# Learned estimates of DFT results for materials that may not exist (not first-principles results)

When an isolated Y impurity in body-centered tetragonal In is calculated with ML-r2SCAN meta-GGA, the heat of solution from its element is -1.50 eV. We ran ML-DFT-LDA on the cubic HfC (100) surface [Fm-3m] and found that its work function is 4.43 eV. We ran ML-r²SCAN+U on Sr9Nb4V3Sn2O27 [C2/m] and found that its bulk modulus is 174 GPa. When the crystalline W3Pt/a-ZrO2 interface is calculated with ML-r2SCAN meta-GGA (remark: a learned potential made the glass), the unrelaxed work of separation is 3.22 J/m². We ran ML-r2SCAN meta-GGA on tetragonal SmPd2Si2 [I4/mmm] and found that its bulk modulus is 140 GPa. We ran ML-r²SCAN+rVV10 with HSE06 band edges on platinum disulfide (0001) deposited on Cs2HgO2(001), fit 2 and found that its valence offset (film less substrate) is -0.18 eV. We ran ML-r2SCAN meta-GGA on a film of VRh on cadmium sulfide (0001) and found that its interface energy is 0.27 J/m². We ran ML-HSE06 hybrid DFT on triclinic MgF2 [P1] and found that its electronic permittivity is 1.86.